Learned estimates of DFT results for known or invented materials (not calculations)

Calculations on Na2Fe5Ag3O10 (Fdd2) with ML-r2SCAN+U and HSE06 yield a largest clamped film e31f of 0.33 C/m². Calculations on TcNiRuZn (P4mm) with ML-r2SCAN yield a width of hyperbolic range of 0.00 eV. With ML-r2SCAN, we obtain for Hf3RhN (Cmcm) an estimated band gap with spin-orbit coupling of 0.0 eV. Calculations on Sc2YRuO6 (Fm-3m) with ML-r2SCAN yield an estimated gap slope with log volume of 0.8 eV. Calculations on HfVPd6 (Fm-3m) with ML-r2SCAN yield an elastic constant (C44) of 109 GPa. With ML-r2SCAN, we obtain for LaPdGa (P-62m) a vibrational free energy (600 K) of -223 meV/atom. With ML-r2SCAN+rVV10, we obtain for LaOBr (001) (matlockite type) covered by Re (0001) a spacing of 2.6 Å. Calculations on BaCo8O16 (P-1) with ML-r2SCAN+U yield an estimated band gap with spin-orbit coupling of 1.0 eV.